Estimated by a model fitted to DFT

Formula  Case  Theory  Binding energy (La_Hf⁻ + N_i⁺ -> (La_Hf–N_i)⁰, positive if bound) [eV]
m-hafnium dioxide  complex formed by a La-on-Hf substitution and N at an interstitial site  ML-predicted HSE06  0.78